# A fitted model's guesses for known or invented materials

| crystal | symmetry | theory | remark | result |
|---|---|---|---|---|
| C2H8ClNS | P21/c | ML-r2SCAN+rVV10 | - | shear elastic modulus 5.9 GPa |
| GeSiTeS glass (atomic ratio Ge:Si:Te:S = 2:9:69:20) | - | ML-HSE06 | a learned potential made the glass | predicted Eg (without band tails) 1.45 eV |
| amorphous As70Ga8Te22 | - | ML-r2SCAN+D3 | a learned potential made the glass | E_form 0.05 eV atom⁻¹ |
| tetragonal Dy3 N8 Ti3 Zr3 | P-4 | ML-HSE06 | 4f levels left out | predicted Eg 0.00 eV |